Surrogate-model predictions

V(110) on MoSi-ended Mo3Si(001) (A15 structure) | estimated r²SCAN+rVV10 (remark: this method has passed no lab check, and failed one on pairs that react) | separation work: 5 J m⁻²
Tl(0001) on a Sr-terminated SrZrO3(101) substrate | estimated r²SCAN+rVV10 (remark: this method failed a lab check: a work of adhesion's change between two substrates) | separation work: 0.6 J m⁻²
Cr3C(001) on a Ni3Sn4(100) substrate | estimated r²SCAN+rVV10 | ideal work of separation (W_sep): 4.3 J m⁻²
VTc(110) on a K2UO4(001) substrate | estimated r²SCAN+rVV10 (remark: this method failed a lab check: work of separation) | ideal work of separation (W_sep): 1 J m⁻²
MoP(0001) on a Fe4N(111) substrate | estimated r²SCAN+rVV10 | ideal work of separation (W_sep): 5.3 J m⁻²
P42/mnm IrO2(100) on Fd-3m La2Zr2O7(110) | estimated r²SCAN+rVV10 (remark: this method failed a lab check: work of separation) | ideal work of separation (W_sep): 1.5 J m⁻²
P63/m Ti3Se4(10-10) on F-43m NbFeSb(110) | estimated r²SCAN+rVV10 (remark: this method failed a lab check: work of separation) | ideal work of separation (W_sep): 1.6 J m⁻²
TiAl(001) on an AuSn(10-10) substrate | estimated r²SCAN+rVV10 | ideal work of separation (W_sep): 3.3 J m⁻²
YPt3(100) on a Ca3SnO(110) substrate | estimated r²SCAN+rVV10 (remark: this method failed a lab check: work of separation) | ideal work of separation (W_sep): 2.3 J m⁻²
hexagonal Co(10-11) on a Ca2AsI(10-14) substrate | estimated r²SCAN+rVV10 (remark: this method failed a lab check: work of separation) | ideal work of separation (W_sep): 1.5 J m⁻²
HfIr3(110) on a Cd(10-11) substrate | estimated r²SCAN+rVV10 | ideal work of separation (W_sep): 3.5 J m⁻²
C2/m Sr2Ru3O10(100) on I-42d CuInS2(103) | estimated r²SCAN+rVV10 (remark: this method failed a lab check: work of separation) | ideal work of separation (W_sep): 0.7 J m⁻²
P-6m2 MoP(0001) on R-3 BiI3(01-12) | estimated r²SCAN+rVV10 (remark: this method failed a lab check: work of separation) | ideal work of separation (W_sep): 2.1 J m⁻²
Fd-3m Fe3O4(111) on P63/mmc Hf(10-11) | estimated r²SCAN+rVV10 | ideal work of separation (W_sep): 3.4 J m⁻²
CoPt(100) on a CuBSe2(101) substrate | estimated r²SCAN+rVV10 (remark: this method failed a lab check: work of separation) | ideal work of separation (W_sep): 2.2 J m⁻²
Al(100) on an YGa2(10-11) substrate | estimated r²SCAN+rVV10 | ideal work of separation (W_sep): 2 J m⁻²
P63/mmc Hf3Al3C5(0001) on Pm-3m TaIr3(111) | estimated r²SCAN+rVV10 | ideal work of separation (W_sep): 4.8 J m⁻²
TbHg(110) on a hexagonal BN(0001) substrate | estimated r²SCAN+rVV10 (remark: this method failed a lab check: work of separation) | ideal work of separation (W_sep): 0.6 J m⁻²
Sc2C(0001) on a Na(100) substrate | estimated r²SCAN+rVV10 | ideal work of separation (W_sep): 1 J m⁻²
Os(0001) on a LaAlO3(10−10) substrate | estimated r²SCAN+rVV10 (remark: this method failed a lab check: a work of adhesion's change between two substrates) | separation work: 1.2 J m⁻²
TaTe4(100) on a Pt3Si(11-1) substrate | estimated r²SCAN+rVV10 | ideal work of separation (W_sep): 1.3 J m⁻²
Pm-3m SrTiO3(110) on R-3m Sr3V2O8(01-12) | estimated r²SCAN+rVV10 | ideal work of separation (W_sep): 1.3 J m⁻²
Hf3Ge2(100) on a GeS(001) substrate | estimated r²SCAN+rVV10 (remark: this method failed a lab check: work of separation) | ideal work of separation (W_sep): 3 J m⁻²
Pd2Ge(11-21) on a cubic CdSe(110) substrate | estimated r²SCAN+rVV10 (remark: this method failed a lab check: work of separation) | ideal work of separation (W_sep): 0.9 J m⁻²